* orthorhombic Ti$_3$Cu$_{10}$PdPt$_9$ [Cccm]: ML-GGA-PBEsol predicted band gap 0.00 eV
* monoclinic zirconium phosphate sulfate [Cc]: ML-r²SCAN predicted band gap 5.04 eV